Surrogate-model predictions

[surrogate HSE06] polar orthorhombic HfO2, nearest-neighbour pair of Ni at an interstitial site and Y at a site normally held by Hf: complex binding energy for total charge -2 = 0.1 eV